Surrogate-model predictions

estimated HSE06 predicts that a nearest-neighbor pair of interstitial Cl and a Br atom occupying an O site in quartz-type GeO2 (remark: shallow levels aren't counted) has a thermodynamic charge transition level (+1/0) from the valence band of 2.54 eV.